Estimates for ideal, clean interfaces

orthorhombic Zr2Se(100) on a hexagonal ScB2(11-20) substrate / surrogate r2SCAN+rVV10 / work of separation (WoS) 2.4 J/m²
P2/c InNbO4(010) on I222 Ag2BaSnS4(001) / surrogate r2SCAN+rVV10 / work of separation (WoS) 0.6 J/m²
Pm-3m LiTl(100) on F-43m BN(100) / surrogate r2SCAN+rVV10 (remark: this method failed a lab check: work of separation) / work of separation (WoS) 2.2 J/m²
cubic Ir3Ge7(110) on an antifluorite Mg2Si(110) substrate / surrogate r2SCAN+rVV10 (remark: this method failed a lab check: work of separation) / work of separation (WoS) 1.8 J/m²
orthorhombic Co2Si(100) on a MAX-phase V2GaC(0001) substrate / surrogate r2SCAN+rVV10 / work of separation (WoS) 5.3 J/m²
cubic V3Ge(100) on a β-Mo2N(001) substrate / surrogate r2SCAN+rVV10 / work of separation (WoS) 3.9 J/m²
Sn(100) in contact with MgWO4(−111) (wolframite type) / surrogate r2SCAN+rVV10 (remark: this method failed a lab check: a work of adhesion's change between two substrates) / interfacial cleavage energy 0.4 J/m²
Fm-3m Yb(111) on P-3m1 Sc2C(01-11) / surrogate r2SCAN+rVV10 / work of separation (WoS) 1.7 J/m²
cubic LuMg(100) on a γ′-Cu3Al(100) substrate / surrogate r2SCAN+rVV10 / work of separation (WoS) 2.9 J/m²
NaCl-type ThGe(100) on a hexagonal Ti(10-10) substrate / surrogate r2SCAN+rVV10 / work of separation (WoS) 2.9 J/m²
cubic RbCaF3(100) on a cubic CdTe(100) substrate / surrogate r2SCAN+rVV10 / work of separation (WoS) 0.5 J/m²
Cmcm AgCuS(001) on P-3m1 Ag2BaS2(0001) / surrogate r2SCAN+rVV10 / work of separation (WoS) 0.9 J/m²
fcc Th(110) on a TaN(11-20) (P-6m2) substrate / surrogate r2SCAN+rVV10 / work of separation (WoS) 4.1 J/m²
cubic ScPt(110) on a trigonal BaMg2Sb2(10-11) substrate / surrogate r2SCAN+rVV10 (remark: this method failed a lab check: work of separation) / work of separation (WoS) 1.3 J/m²
cubic FeRh(110) on a cubic BaSnO3(110) substrate / surrogate r2SCAN+rVV10 (remark: this method failed a lab check: work of separation) / work of separation (WoS) 2.3 J/m²
rutile IrO2(101) on a rutile RuO2(101) substrate / surrogate r2SCAN+rVV10 / work of separation (WoS) 4.4 J/m²
Fm-3m LaH2(111) on Pnma BaCO3(100) / surrogate r2SCAN+rVV10 (remark: this method failed a lab check: work of separation) / work of separation (WoS) 0.7 J/m²
Fm-3m Pt(100) on I4/mcm Ir3Si(001) / surrogate r2SCAN+rVV10 / work of separation (WoS) 4.9 J/m²
B27-TiB(210) on a bcc Nb(110) substrate / surrogate r2SCAN+rVV10 / work of separation (WoS) 4.4 J/m²
cubic ScAl3(110) on a cubic GeTe(100) substrate / surrogate r2SCAN+rVV10 (remark: this method failed a lab check: work of separation) / work of separation (WoS) 1.6 J/m²
hexagonal Pt2Si3(0001) on a tetragonal Ba2ZnN2(110) substrate / surrogate r2SCAN+rVV10 (remark: this method failed a lab check: work of separation) / work of separation (WoS) 2 J/m²
P-3m1 CaI2(0001) on Pmc21 ScAlN2(100) [wurtzite (11-20)] / surrogate r2SCAN+rVV10 / work of separation (WoS) 0.4 J/m²
AlB2-type YSi2(10-11) on an orthorhombic Mo2C(010) substrate / surrogate r2SCAN+rVV10 / work of separation (WoS) 3.4 J/m²
CsCl-type SmRh(111) on a cubic NaBr(100) substrate / surrogate r2SCAN+rVV10 (remark: this method failed a lab check: work of separation) / work of separation (WoS) 0.6 J/m²
tetragonal CuMnAs(100) on a fcc Co(111) substrate / surrogate r2SCAN+rVV10 / work of separation (WoS) 3.4 J/m²
B2 PrMg(100) on a L10 MnPt(001) substrate / surrogate r2SCAN+rVV10 / work of separation (WoS) 3.3 J/m²
cubic Co2MnSi(211) on an orthorhombic NiSi(111) substrate / surrogate r2SCAN+rVV10 / work of separation (WoS) 3.6 J/m²
P21/m MoTe2(001) on P2/c ZnWO4(111) / surrogate r2SCAN+rVV10 (remark: this method failed a lab check: work of separation) / work of separation (WoS) 0.3 J/m²
cubic HfPdSn(110) on a trigonal BeF2(01-11) substrate / surrogate r2SCAN+rVV10 / work of separation (WoS) 1.3 J/m²
cubic K2SiF6(110) on an ilmenite-type CaSnO3(10-14) substrate / surrogate r2SCAN+rVV10 / work of separation (WoS) 0.9 J/m²
C15 YPt2(110) on an antifluorite Mg2Si(110) substrate / surrogate r2SCAN+rVV10 (remark: this method failed a lab check: work of separation) / work of separation (WoS) 2.7 J/m²
P-6m2 WN(10-10) on Fd-3m LaRu2(111) / surrogate r2SCAN+rVV10 / work of separation (WoS) 2.3 J/m²